Within ML-r2SCAN, monoclinic Cl9 F9 Ge4 Mn2 Rb6 [Cc] is found to have a band gap Eg neglecting spin-orbit coupling (r2SCAN) of 2.8 eV.
monoclinic C10H15FO3 [P21] was studied in ML-r2SCAN, where its band gap Eg neglecting spin-orbit coupling (r2SCAN) equals 4.6 eV.
MnMgO2 [I-42d] was studied in ML-r2SCAN, where its band gap Eg neglecting spin-orbit coupling (r2SCAN) equals 1.7 eV.
rhombohedral Br8 Ga3 Li1 [R-3m] was studied in ML-r2SCAN, where its band gap Eg neglecting spin-orbit coupling (r2SCAN) equals 3.1 eV.
monoclinic distrontium divanadate (Sr2V2O7) [C2/m] was studied in ML-r2SCAN, where its band gap Eg neglecting spin-orbit coupling (r2SCAN) equals 3.7 eV.
trigonal F6 K1 Na1 Sn1 [P-31c] was studied in ML-r2SCAN, where its band gap Eg neglecting spin-orbit coupling (r2SCAN) equals 6.6 eV.
Within ML-r2SCAN, monoclinic digallium pentatelluride (Ga2Te5) [P21/c] is found to have a band gap Eg neglecting spin-orbit coupling (r2SCAN) of 0.9 eV.
VPo2Te3MoRh [R-3] was studied in ML-r2SCAN, where its band gap Eg neglecting spin-orbit coupling (r2SCAN) equals 0.3 eV.
Within ML-r2SCAN, monoclinic C4H4ClN3 [P21/c] is found to have a band gap Eg neglecting spin-orbit coupling (r2SCAN) of 3.3 eV.
Within ML-r2SCAN, monoclinic Ca2 Na1 O6 Tc1 [P21/c] is found to have a band gap Eg neglecting spin-orbit coupling (r2SCAN) of 1.8 eV.
Within ML-r2SCAN, CsLaMo2O8 [P-3m1] is found to have a band gap Eg neglecting spin-orbit coupling (r2SCAN) of 4.6 eV.
Within ML-r2SCAN, monoclinic Sn2 Te3 Tl2 [C2/c] is found to have a band gap Eg neglecting spin-orbit coupling (r2SCAN) of 0.4 eV.
Within ML-r2SCAN, triclinic C23H27ClO4 [P1] is found to have a band gap Eg neglecting spin-orbit coupling (r2SCAN) of 3.7 eV.
C19H18N2O [Cc] was studied in ML-r2SCAN, where its band gap Eg neglecting spin-orbit coupling (r2SCAN) equals 3.2 eV.
Within ML-r2SCAN, monoclinic As1 Cd1 P1 Ti1 [Cc] is found to have a band gap Eg neglecting spin-orbit coupling (r2SCAN) of 0.6 eV.
rhombohedral As1 Ca1 O12 P3 Ti1 [R3c] was studied in ML-r2SCAN, where its band gap Eg neglecting spin-orbit coupling (r2SCAN) equals 2.8 eV.